Machine-learning estimates for possibly hypothetical materials:

| crystal | symmetry | functional | total (electronic + ionic) dielectric constant |
|---|---|---|---|
| RbNaZrO3 | C2/c | ML-r2SCAN | 10.4 |
| Si9GeSbPO21 | C2/c | ML-r2SCAN | 5.18 |
| MgBa2F6 | P4_2/mnm | ML-r2SCAN | 8.9 |
| S2MnSnO6 | R3 | ML-r2SCAN, with HSE06's ε∞ | 9.9 |
| DyZnAsO | R-3m | ML-r2SCAN | 19.2 |
| YBiC2N4F2 | P1 | ML-r2SCAN | 16.3 |
| RbNdSrTe3 | Cmcm | ML-r2SCAN and r2SCAN+rVV10 | 12.0 |
| Li5AsO | Ama2 | ML-r2SCAN+rVV10, with HSE06's ε∞ | 13.1 |
| Ca3Ti2O7 | Pnma | ML-r2SCAN | 92 |
| SrLa2F8 | C2/m | ML-r2SCAN | 12.2 |
| NaSr2AlP3 | C2/m | ML-r2SCAN and r2SCAN+rVV10 | 13.7 |
| zincblende CaTe | - | ML-r2SCAN+rVV10 | 6.13 |
| Sc6SiAs6Se20 | P-1 | ML-r2SCAN and r2SCAN+rVV10 | 14.4 |
| SrYIn2Cu2TaO10 | P-1 | ML-r2SCAN+U, with HSE06's ε∞ | 23.1 |
| CuSiO3 | R-3 | ML-r2SCAN and HSE06 | 4.57 |
| ordered Cs0.75K0.25MgBr0.75Cl2.25 | C2/c | ML-r2SCAN and r2SCAN+rVV10 | 7.2 |
| Ba3Zr5Si4N14 | Iba2 | ML-r2SCAN | 25.2 |
| SbSiSe | Pnna | ML-r2SCAN and r2SCAN+rVV10 | 10.9 |
| Gd7Ti5O20 | Pca2_1 | ML-r2SCAN | 27.9 |
| K5Na2LiSi8 | P212121 | ML-r2SCAN | 11.4 |
| ordered AgSn0.5Si0.5O2 | Pmn2_1 | ML-r2SCAN | 13.2 |
| NaNiTa3O9 | R3 | ML-r2SCAN+U and HSE06 | 36.3 |
| Sr2AlSbO6 | Fm-3m | ML-r2SCAN | 16.4 |
| Ni(PrF4)F | C2/c | ML-r2SCAN+U and HSE06 | 7.4 |
| La7NdBi7IO32 | P1 | ML-r2SCAN | 19.6 |
| KRuO3 | P6_3/mmc | ML-r2SCANh | 32.4 |
| corundum Ir2O3 | - | ML-r2SCAN | 13.9 |
| K2Na2Li2NbPO8 | P1 | ML-r2SCANh | 7.7 |
| K2MgHfO4 | P2/m | ML-r2SCAN+U, with HSE06's ε∞ | 15.2 |
| BaAu2SiS4 | P422 | ML-r2SCANh | 10.2 |
| GaSnTaO6 | Pna21 | ML-r2SCAN | 20.6 |
| TlYP2S6 | P2_1 | ML-HSEsol | 10.8 |